Rough figures, taken from calculations and perturbed at random.

The short answer is that the approximate r²SCAN minimum computed energy of the pair at 3.76 Å relative to the pair at its shortest separation (total charge -2) for the nitrogen–nitrogen complex (N_O–N_O) in rutile germanium(IV) oxide (No. 136) is 0.17 eV.
[approximate HSE06 + spin-orbit coupling] The conduction band lineup (InP measured from GaAs₀.₀₆₂₅Sb₀.₉₃₇₅) for the junction between GaAs₀.₀₆₂₅Sb₀.₉₃₇₅ and InP, (001) orientation, at the in-plane lattice constant of InP is about -0.38 eV.
Turning to the carbon–nitrogen complex (C_O–N_O) in β-gallium sesquioxide (No. 12), the approximate HSE06 metastable transition level ε(0/−) measured down from the CBM amounts to about 2.12 eV.
The approximate r²SCAN data give the pair binding energy for Sn_Hf²⁻ + Liᵢ⁺ -> (Sn_Hf-Liᵢ)⁻ (> 0 is attractive) for the tin–lithium complex (Sn_Hf–Liᵢ) in monoclinic hafnium(IV) oxide (No. 14) as about 0.64 eV.
For single-layer PtSe₂ on a NiAl(110) electrode (remark: this method failed a lab check: a barrier's change between two contacts, against spectra), we find the approximate r2SCAN+rVV10 with HSE06 band edges p-type Schottky barrier height to be 0.7 eV.
Turning to As on Si's site next to Sc on Si's site in 4H-SiC (P63mc), the approximate HSE06 pair binding energy for neutral pair from neutral constituents (> 0 is attractive) amounts to about 3.2 eV.
For the conduction band lineup (Ag₂BaSnS₄ measured from Cs₂TeCl₆) for an orthorhombic Ag₂BaSnS₄(001)/cubic Cs₂TeCl₆(110) heterostructure, the approximate r2SCAN+rVV10 with HSE06 band edges value is about 0.66 eV.
Approximate r²SCAN | interstitial gallium diffusion in wurtzite beryllium monoxide (q = +1) | upper limit on E_mig for 3D diffusion | about 2.1 eV
What does approximate r²SCAN give for the migration energy for two-dimensional diffusion in the (0 0 1) plane of Sb migration by the interstitial mechanism in YOF (R-3m, rhombohedral, charge +5) (remark: r2SCAN's barrier changed by +0.55 eV from the smaller supercell to the larger, so it may not be converged in the cell's size; In r2SCAN a form with the displaced host atom further from the guest, or the host further rearranged, lies up to 0.5 eV below the lowest compact form; In r2SCAN the search met a form with two or more host atoms on other elements' sites, 2.2 eV under the path's top; The r2SCAN search in 96 sites also met a path whose top is at only about 1.3 eV; The lowest form's or the saddle's largest moves, in the smaller cell and then in HSE06, add up to over 0.8 Å, so HSE06's value is less sure)? about 1.9 eV.
Using approximate r2SCAN with HSE06 band edges, we find that the p-type Schottky barrier height for a MnB/SiGe(001) stack (remark: this method failed its lab check) is 0.0 eV.
Modelling the junction between In₀.₆₂₅Al₀.₃₇₅P and Al₀.₁₈₇₅Ga₀.₈₁₂₅As₀.₈₇₅P₀.₁₂₅, (001) orientation, at the in-plane lattice constant of GaAs with approximate HSE06 + spin-orbit coupling, one finds that the conduction band lineup (Al₀.₁₈₇₅Ga₀.₈₁₂₅As₀.₈₇₅P₀.₁₂₅ measured from In₀.₆₂₅Al₀.₃₇₅P) is about 0.09 eV.
For the metastable transition level ε(0/−) measured down from the CBM of the aluminum–nitrogen complex (Al_Si–N_O) in ZrSiO₄ (zirconium(IV) silicate) (No. 141), approximate HSE06 yields about 4.07 eV.
